Estimates, from a fitted model

Columns: ML-estimated hardness [gigapascals]; ML-estimated thermal conductivity [W/(m K)]; ML-estimated formation enthalpy [eV per atom]; ML-estimated shear modulus [GPa]; ML-estimated Debye temperature [kelvins]
Sm0.99Yb0.01 = 0.492, 8.2, -0.03, 19.3, 166
Ta0.6Zr0.4C (Fm-3m, cubic) = 24.2, 39.1, -0.92, 210, 635
EuYCuS3 = 2.35, 1.44, -1.95, 32.7, 282
Te5Sb2 = 0.79, 1.10, -0.06, 14.3, 152
ScRu3B2 = 10.4, 23.1, -0.51, 108, 450
Hf3P (I-4, tetragonal) = 9.5, 3.06, -0.90, 69, 245
Sm2Pb2O7 = 8.6, 1.82, -2.32, 71, 376
HfNbCr = 5.8, 14.8, -0.06, 46.8, 278